- Ba9CuFe2O18Pt3 [C2/c]: ML-HSE06, on the structure from r2SCAN high-frequency dielectric constant 4.63
- Ba6CdS4Te4Zn [P-1]: ML-r²SCAN high-frequency dielectric constant ε∞ (r2SCAN) 5.57
- Al2CoSe4 [P2_1/m]: ML-r2SCAN and r2SCAN+rVV10 high-frequency dielectric constant 6.46
- MnO6TaY [P-31c]: ML-HSE high-frequency dielectric constant 4.76
- AlAsGe2O16Ti4 [P-1]: ML-HSE high-frequency dielectric constant 4.75
- EuF3 (europium trifluoride) [P-3c1]: ML-HSE high-frequency dielectric constant 2.65
- AlCaN7Si4 [P6_3mc]: ML-r²SCAN high-frequency dielectric constant 4.41
- AuLaO3 [Pbcm]: ML-r²SCAN high-frequency dielectric constant 5.31
- Hf3Sc6Te5S10 [I4/mmm]: ML-r2SCAN0 high-frequency dielectric constant 7.60
- P2O5 (phosphorus(V) oxide) [P4_12_12]: ML-HSE high-frequency dielectric constant 2.60
- K4GeO4 [P21/c]: ML-r²SCAN high-frequency dielectric constant 2.57
- HgSe2O3·2H2O [P2_1/c]: ML-r²SCAN high-frequency dielectric constant 3.44